# Neural-network predictions for materials that may not exist (not calculations)

With an ML model of a dielectric-dependent hybrid+SOC, we obtain for K0.5Ag0.5NbO3/LaScO3 on SrTiO3(001) (remark: this method failed a lab check) a conduction band offset Ec(LaScO3) − Ec(K0.5Ag0.5NbO3) of 3.2 eV.
Calculations on the SrTi0.5Zr0.5O3/KNb0.75Ta0.25O3 heterojunction grown on AgNbO3(001) with an ML model of a dielectric-dependent hybrid+SOC (remark: this method failed a lab check) yield a conduction band offset Ec(KTa0.25Nb0.75O3) − Ec(SrZr0.5Ti0.5O3) of -1.5 eV.
Calculations on the β-In0.5Al1.5O3/β-Ga2O3 heterojunction grown on β-Al0.5Ga1.5O3(010) with an ML model of a dielectric-dependent hybrid+SOC (remark: this method failed a lab check) yield a conduction band offset Ec(β-Ga2O3) − Ec(β-Al1.5In0.5O3) of -0.8 eV.
Calculations on KTaO3/BaTi0.25Ge0.75O3 on KNbO3(001) with an ML model of a dielectric-dependent hybrid+SOC (remark: this method failed a lab check) yield a conduction band offset Ec(BaTi0.25Ge0.75O3) − Ec(KTaO3) of -0.2 eV.
With an ML model of a dielectric-dependent hybrid+SOC, we obtain for β-Al0.25In0.5Ga1.25O3/β-Al1.5In0.25Ga0.25O3 on β-Al0.5In0.5GaO3(−201) (remark: this method failed a lab check) a conduction band offset Ec(β-Al1.5In0.25Ga0.25O3) − Ec(β-Al0.25In0.5Ga1.25O3) of 0.8 eV.
With an ML model of a dielectric-dependent hybrid+SOC, we obtain for NaNbO3/PbTiO3 on Ba0.5Pb0.5TiO3(001) (remark: this method failed a lab check) a conduction band offset Ec(PbTiO3) − Ec(NaNbO3) of 0.2 eV.
Calculations on the LaGaO3/Na0.5K0.5TaO3 heterojunction grown on AgNbO3(001) with an ML model of a dielectric-dependent hybrid+SOC (remark: this method failed a lab check) yield a conduction band offset Ec(K0.5Na0.5TaO3) − Ec(LaGaO3) of -1.9 eV.
With an ML model of a dielectric-dependent hybrid+SOC, we obtain for NaNbO3/BaSnO3 on BaTiO3(001) (remark: this method failed a lab check) a conduction band offset Ec(BaSnO3) − Ec(NaNbO3) of -0.2 eV.
Calculations on the LaSc0.25Al0.75O3/Ag0.5K0.5NbO3 heterojunction grown on LaAl0.75Sc0.25O3(001) with an ML model of a dielectric-dependent hybrid+SOC (remark: this method failed a lab check) yield a conduction band offset Ec(K0.5Ag0.5NbO3) − Ec(LaAl0.75Sc0.25O3) of -2.9 eV.
Calculations on the β-Al0.25In0.5Ga1.25O3/β-In0.25Al0.75GaO3 heterojunction grown on β-In0.25Ga1.75O3(010) with an ML model of a dielectric-dependent hybrid+SOC (remark: this method failed a lab check) yield a conduction band offset Ec(β-Al0.75In0.25GaO3) − Ec(β-Al0.25In0.5Ga1.25O3) of 0.8 eV.
With an ML model of a dielectric-dependent hybrid+SOC, we obtain for the β-Ga1.75In0.25O3/β-Al1.25In0.5Ga0.25O3 heterojunction grown on β-AlIn0.5Ga0.5O3(−201) (remark: this method failed a lab check) a conduction band offset Ec(β-Al1.25In0.5Ga0.25O3) − Ec(β-In0.25Ga1.75O3) of 0.7 eV.
Calculations on the Bi0.5La0.5ScO3/Ca0.5Ba0.5SnO3 heterojunction grown on GdScO3(001) with an ML model of a dielectric-dependent hybrid+SOC (remark: this method failed a lab check) yield a conduction band offset Ec(Ba0.5Ca0.5SnO3) − Ec(La0.5Bi0.5ScO3) of -1.3 eV.